Cu2MgF6 (I4/mmm, tetragonal) by ML-HSE06 → ΔH_f -2.35 eV atom⁻¹
AlTa2C (P63/mmc, hexagonal) by ML-r2SCAN, quasi-harmonic to first order → average linear CTE at room temperature (r2SCAN) 6.1 10⁻⁶/K
Ni2VGe (P-62m) by ML-r²SCAN → room-temperature resistivity 108 uOhm cm
orthorhombic Nb3B4(001) deposited on trigonal AlPO4(0001) by ML-r2SCAN+rVV10 (remark: this method failed a lab check) → work of separation W_sep 2.40 J/m^2
Pd3Ga2 (P4/mmm) by ML-r²SCAN → ΔH_f -0.62 eV atom⁻¹
GaZn3Nb12Ti2 (P-62m, hexagonal) by ML-r²SCAN → estimated electronic band gap 0.00 eV
Zn3CuBa3(010) (Imm2, orthorhombic) by ML-r²SCAN → E_ads(H) from r2SCAN -0.53 eV
InP/Zn0.1875Mg0.8125Se interface grown on GaAs(110) by ML-HSE06+SOC (remark: this method failed a lab check) → conduction band lineup (second layer measured from the first layer) 0.49 eV
monolayer PbI2 on Ti(10-11) by ML-r2SCAN+rVV10 with HSE06 band edges (remark: this method failed a lab check) → Schottky barrier to the conduction band 1.14 eV
Ga4CdP4S (R3m, rhombohedral), point defect Si_{P} by ML-HSE06 (remark: further charges may be stable) → (0/-1) thermodynamic transition level above the valence band edge 0.26 eV
Zn(0001) coating on HfSi2(111) (C49 type) by ML-r2SCAN+rVV10 (remark: this method failed a lab check) → work of separation W_sep 1.43 J/m^2
glassy InS (atomic ratio In:S = 34:66) by ML-r2SCAN+rVV10 (remark: a learned potential made the glass) → mass per unit volume 4.17 g/cm^3
VCuLi2S4 (Fddd, orthorhombic) by ML-r2SCAN and r2SCAN+rVV10 → static k value 8.4
In0.5Ga0.5P/ZnS0.125Se0.5Te0.375 interface grown on Hg0.0625Cd0.9375Se(110) by ML-HSE06+SOC (remark: this method failed a lab check) → conduction band lineup (second layer measured from the first layer) 0.39 eV
PbTiO3/PbHf0.25Sn0.75O3 on BaSn0.5Ge0.5O3(001) by an ML model of a dielectric-dependent hybrid+SOC (remark: this method failed a lab check) → valence band lineup (first layer measured from the second layer) 0.49 eV
amorphous SiO2/HfO2 gate stack with 75% Pr–25% Gd oxide dipole layer by ML-r²SCAN (remark: a learned potential made the glass; this method failed a lab check; the HfO2 is largely crystalline) → V_th shift -0.584 V
In0.9375Al0.0625As/Al0.3125Ga0.6875Sb interface grown on InP(001) by ML-HSE06+SOC (remark: this method failed a lab check) → valence band lineup (first layer measured from the second layer) -0.64 eV
C12H8N2O4S (C2/c, monoclinic) by ML-HSE06 → estimated electronic band gap 2.83 eV
Hf2GeSiO8 (I-4m2, tetragonal) by ML-HSE06 → ion-clamped dielectric constant 3.67
La4ON2 (R-3m) by ML-r²SCAN → ΔH_f -1.75 eV atom⁻¹
Ca4P6O19 (P-1, triclinic), point defect N_{O} by ML-HSE06 (remark: further charges may be stable) → (+1/0) thermodynamic transition level above the valence band edge 0.37 eV
amorphous Si60N40 oxide by ML-r2SCAN+rVV10 (remark: a learned potential made the glass) → Young's modulus 60 GPa
glassy Al16Sr12Si12O60 by ML-HSE06 (remark: a learned potential made the glass) → estimated E_g including tail states 5.26 eV
Tl16AtI4Br3O4 (C2, monoclinic) by ML-r2SCAN+rVV10 → estimated electronic band gap 1.59 eV